Estimated by a model fitted to DFT

[estimated r²SCAN+rVV10] cubic Pb(100) on a tetragonal FePt(100) substrate: work of separation (WoS) = 2.3 J/m^2
[estimated r²SCAN+rVV10] Ag(001)/CrB-type YSi(111) interface (remark: this method has passed no lab check, and failed one on pairs that react): interfacial cleavage energy = 1.8 J/m^2
[estimated r²SCAN+rVV10] tetragonal MnPt(001) on a tetragonal BaSrTi2O6(110) [perovskite (100)] substrate (remark: this method failed a lab check: work of separation): work of separation (WoS) = 2.5 J/m^2
[estimated r²SCAN+rVV10] F-43m CuBr(110) on Fm-3m Na2O(110): work of separation (WoS) = 1.1 J/m^2
[estimated r²SCAN+rVV10] cubic HgF2(110) on a cubic Si(100) substrate: work of separation (WoS) = 4.2 J/m^2
[estimated r²SCAN+rVV10] Fm-3m Co2FeAl(110) on Cmcm BaCu4S3(011) (remark: this method failed a lab check: work of separation): work of separation (WoS) = 2.1 J/m^2
[estimated r²SCAN+rVV10] cubic ScSb(100) on a tetragonal Ti5Se4(110) substrate: work of separation (WoS) = 0.7 J/m^2
[estimated r²SCAN+rVV10] orthorhombic ZrSi(111) on a trigonal SrMg2As2(10-11) substrate (remark: this method failed a lab check: work of separation): work of separation (WoS) = 1 J/m^2
[estimated r²SCAN+rVV10] Cr(110)/ruthenium diboride-type RuB2(110) interface (remark: this method has passed no lab check, and failed one on pairs that react): interfacial cleavage energy = 4.8 J/m^2
[estimated r²SCAN+rVV10] tetragonal MnIr(110) on a hexagonal Ti2InN(0001) substrate: work of separation (WoS) = 5.2 J/m^2
[estimated r²SCAN+rVV10] Fm-3m YN(100) on P-3m1 SrZn2P2(0001): work of separation (WoS) = 1.4 J/m^2
[estimated r²SCAN+rVV10] I-42d AgAlTe2(103) on Cmcm BaPdS2(110): work of separation (WoS) = 0.5 J/m^2